K3NbSe4 (Pnma), point defect U_Nb by ML-hybrid DFT (HSE06) (remark: further charges may be stable) -> trap depth E_c − E_t (-1/0) 1.02 eV
ordered Ba1.5Ca0.5Si (Ibam), point defect K_Ba by ML-r2SCAN with HSE06 band edges (remark: further charges may be stable) -> trap depth E_c − E_t (-1/0) 0.32 eV
ScPSe3S (P-1), point defect N_Se by ML-r2SCAN+rVV10 with HSE06 band edges (remark: further charges may be stable) -> trap depth E_c − E_t (-1/0) 1.39 eV
ordered Ga0.25In0.75P (P-43m), vanadium-for-gallium substitution by ML-hybrid DFT (HSE06) (remark: further charges may be stable) -> trap depth E_c − E_t (-1/0) 0.09 eV
MgSeO4 (Cmcm), point defect F_O by ML-r2SCAN with HSE06 band edges (remark: further charges may be stable) -> trap depth E_c − E_t (-1/0) 2.52 eV
LaCuOSe (P4/nmm), V on La's site by ML-hybrid DFT (HSE06) (remark: further charges may be stable) -> trap depth E_c − E_t (-1/0) 1.58 eV
K2NaErI6 (Fm-3m), point defect I_i by ML-r2SCAN+rVV10 with HSE06 band edges (remark: further charges may be stable; 4f levels left out) -> trap depth E_c − E_t (-1/0) 2.86 eV
K3B2As3 (P21/m), point defect Be_B by ML-hybrid DFT (HSE06) (remark: further charges may be stable) -> trap depth E_c − E_t (-1/0) 1.59 eV
PbSe (Fm-3m), point defect Al_Pb by ML-hybrid DFT (HSE06) (remark: further charges may be stable) -> trap depth E_c − E_t (-1/0) 0.01 eV
ScSbSe3 (P21/m), point defect Te_Sb by ML-r2SCAN+rVV10 with HSE06 band edges (remark: further charges may be stable) -> trap depth E_c − E_t (-1/0) 0.71 eV
IrP2 (P21/c), point defect Si_P by ML-DD-RSH-CAM (remark: further charges may be stable) -> trap depth E_c − E_t (-1/0) 1.22 eV
Ca4Ta2O9 (P21/c), point defect W_Ta by ML-hybrid DFT (HSE06) (remark: further charges may be stable) -> trap depth E_c − E_t (-1/0) 1.00 eV
IrGeS (P21/c), point defect V_S by ML-DD-RSH-CAM (remark: further charges may be stable) -> trap depth E_c − E_t (-1/0) 0.49 eV
AgZn2AsS4 (Cm), Zn vacancy by ML-hybrid DFT (HSE06) (remark: further charges may be stable) -> trap depth E_c − E_t (-1/0) 1.71 eV
BeGaAsS (R3m), Li on Be's site by ML-DD-RSH-CAM (remark: further charges may be stable) -> trap depth E_c − E_t (-1/0) 2.24 eV
Cr2PbO4(SO3) (P21), point defect Pb_S by ML-hybrid DFT (HSE06) (remark: further charges may be stable) -> trap depth E_c − E_t (-1/0) 2.52 eV